Predictions of a model fitted to DFT

Task: estimate the ML-r2SCAN+D4 result for Cr(TeN3)Br in P21/c.
Answer: ΔEf -0.10 eV per atom

Task: estimate the ML-r²SCAN result for orthorhombic Rh3AlGe in Cmcm.
Answer: bulk elastic modulus 219 GPa

Task: estimate the ML-HSE06 result for orthorhombic RuSe2F12 in Pnnm.
Answer: optical permittivity ε_opt 2.34

Task: estimate the ML-GGA-PBEsol result for trigonal SrPa2O6 in P-3m1.
Answer: predicted Eg 2.89 eV

Task: estimate the ML-r2SCAN with HSE06 band edges result for zinc on the copper site in monoclinic Zn2Cu2SnHgS6 in P21 (in the growth that favours it most) (remark: further charges may be stable).
Answer: formation energy ΔEf with the Fermi level at the center of the bandgap 0.18 eV

Q: What does ML-r2SCAN with HSE06's shift give for amorphous 60Al2O3-30.4ZrO2-9.6TiO2 (mol%) (remark: a learned potential made the glass; this method failed a lab check)?
A: The predicted Tauc gap energy ET is 4.51 eV.

Q: What does ML-r2SCAN+rVV10 with HSE06 band edges give for P63/mmc MoS2(0001) on P63/mmc GaS(0001)?
A: The valence-band edge of MoS2 above that of GaS is 0.41 eV.

Q: What does ML-r²SCAN give for amorphous 79.5SnO2-20.5Al2O3 (mol%) (remark: a learned potential made the glass)?
A: The static relative permittivity is 13.0.

Task: estimate the ML-r2SCAN+U result for orthorhombic Cs2Sc5O11 in Pmc21.
Answer: predicted Eg 1.34 eV

Q: What does ML-r2SCAN+rVV10 give for hexagonal CsNdTe2(0001) surface in P63/mmc (remark: 4f levels left out)?
A: The ionisation energy is 1.82 eV.

Task: estimate the ML-r²SCAN result for orthorhombic La2Pt8Sn(001) surface in Amm2.
Answer: WF 4.28 eV

Q: What does ML-r²SCAN give for orthorhombic Sr4Li7Y2Pd2O15 in Pmmm?
A: The bulk elastic modulus is 106 GPa.